{"formula": "trigonal In6AsP5", "sg": "P31m", "case": "native arsenic interstitial (As_i)", "xc": "ML-DFT-HSE06", "remark": "further charges may be stable", "(0/1+) donor level above the valence band [eV]": 0.77}